Approximate values: calculated results with some random noise added.

Question: For a Σ5(210) grain boundary in Ir with O in hole 2 and F for its roomy atom and B for its tight atom, in a 2-fold cell, what is the segregation energy per defect in approximate r²SCAN? Answer: -1.07 eV.
The approximate r²SCAN solute-vacancy binding energy (positive if they attract) for Nb migration by the vacancy mechanism in Al (Fm-3m, fcc, on Al's site, paired with a vacancy of Al) is 0.2 eV.
We consider Ge migration by the interstitial mechanism in TiO2 (I41/amd, anatase, charge +4), for which the approximate HSE migration barrier (in all three dimensions) is about 1.42 eV.
The approximate HSE functional places the partition energy (inside Si0.75Ge0.25 less inside Si) for antimony substituted for germanium or silicon at the interface of Si0.75Ge0.25 grown on Si(001) (1.69×10¹⁴ per cm²) (remark: the alloy is an ordered stand-in) at about -0.08 eV.
Density functional theory with approximate r²SCAN puts the segregation energy (from the interior of In0.5Al0.5As) for the copper interstitial at the interface between In0.5Al0.5As and the InP(001) substrate (1.43×10¹⁴ per cm²) at about 0.01 eV.
For reference, the approximate HSE segregation energy (from the interior of GaN) for Se in place of N at the interface of Al0.25Ga0.75N on GaN(0001) (2.85×10¹⁴ per cm²) is about 0.02 eV.
Modelling N on P's site next to a vacancy of Ga in zinc-blende GaP (F-43m) (remark: N_P–v_Ga can rearrange into a lower defect; v_Ga can rearrange into a lower defect) with approximate HSE, one finds that the binding energy (positive if they attract) (between neutral defects) is -0.13 eV.
